Crystal	Symmetry	System	Functional	Remark	Result
Pr$_{3}$Te$_{2}$Br$_{3}$O(111)	P4/nmm	-	ML-r2SCAN+rVV10	-	specific surface energy 0.56 J/m²
tetragonal InGaSb$_{2}$(001) [zincblende (100)] covered by monoclinic Ga$_{2}$Se$_{3}$(010)	-	-	ML-r2SCAN+rVV10 with HSE06 band edges	-	valence band discontinuity ΔE$_{v}$ (positive if higher in Ga$_{2}$Se$_{3}$) -1.21 eV
AgTi$_{2}$Cl$_{7}$	P2$_{1}$/m	-	ML-r2SCAN+U+rVV10	-	formation energy from the elements -1.61 eV per atom
ZrPd6Pb	P4/mmm	(111) surface	ML-DFT-r2SCAN	-	O adsorption energy (r2SCAN) -0.31 eV
rhombohedral ZrCl$_{2}$(0001) deposited on tetragonal AlInP$_{2}$(100) [zincblende (110)]	-	-	ML-r2SCAN+rVV10	this method failed a lab check	interfacial work of separation 0.16 J/m²
SrBiTeO$_{6}$	P$\bar{3}$1c	-	ML-DFT-r2SCAN	-	bulk modulus 86 GPa
Sr2FeCrO5	P-6m2	-	ML-r2SCAN+U	-	predicted bandgap 1.51 eV
Mo$_{3}$Al	Pm$\bar{3}$n	V$_\text{Mo}^{0}$ center, Mo-rich	ML-DFT-r2SCAN	-	energy of formation 3.43 eV
Ba$_{7}$SrHf$_{8}$O$_{24}$	I4mm	barium–strontium anti-site defect pair, charge: 0	ML-DFT-r2SCAN	-	E$_{f}$ (close antisite pair) -0.05 eV
Y$_{5}$In$_{2}$Si(101)	Pbam	-	ML-DFT-r2SCAN	-	specific surface energy 1.10 J/m²
V$_{4}$Ga$_{2}$O(101)	I4$_{1}$/amd	-	ML-r2SCAN+rVV10	-	specific surface energy 2.04 J/m²
MoCa on amorphous SiO2	-	-	ML-DFT-r2SCAN	a learned potential made the glass; this method failed a lab check	EWF 3.03 eV